ML-r²SCAN predicts that Lu3Zr on amorphous HfO2 (remark: a learned potential made the glass) has an unrelaxed W_ad of 4.1 J/m2.
ML-r²SCAN gives BiSn on an amorphous hafnium oxide substrate (remark: a learned potential made the glass) an unrelaxed W_ad of 0.3 J/m2.
ML-r²SCAN gives Nb3Mg on an amorphous zirconia substrate, interfacial oxygen 7 nm⁻² (remark: a learned potential made the glass) an unrelaxed W_ad of 3.2 J/m2.
ML-r²SCAN gives crystalline V3Ag on an amorphous hafnium oxide substrate (remark: a learned potential made the glass) an unrelaxed W_ad of 3.0 J/m2.
ML-r²SCAN gives Mo3Be on an amorphous hafnium oxide substrate (remark: a learned potential made the glass) an unrelaxed W_ad of 2.8 J/m2.
ML-r²SCAN gives crystalline Hf3TiC4 on an amorphous zirconia substrate, interfacial oxygen 7 nm⁻² (remark: a learned potential made the glass) an unrelaxed W_ad of 3.2 J/m2.
ML-r²SCAN predicts that NiRh on an amorphous zirconia substrate (remark: a learned potential made the glass) has an unrelaxed W_ad of 1.9 J/m2.
ML-r²SCAN gives Mo3Zn on an amorphous hafnium oxide substrate, interfacial oxygen 4.5 nm⁻² (remark: a learned potential made the glass) an unrelaxed W_ad of 2.9 J/m2.
ML-r²SCAN gives crystalline Mo3WN4 on an amorphous hafnium oxide substrate, interfacial oxygen 4.5 nm⁻² (remark: a learned potential made the glass) an unrelaxed W_ad of 3.8 J/m2.
ML-r²SCAN gives largely disordered BePt on an amorphous hafnium oxide substrate (remark: a learned potential made the glass) an unrelaxed W_ad of 3.0 J/m2.
ML-r²SCAN gives NiRu on an amorphous zirconia substrate (remark: a learned potential made the glass) an unrelaxed W_ad of 2.0 J/m2.
ML-r²SCAN gives WSr on an amorphous silica substrate (remark: a learned potential made the glass) an unrelaxed W_ad of 2.5 J/m2.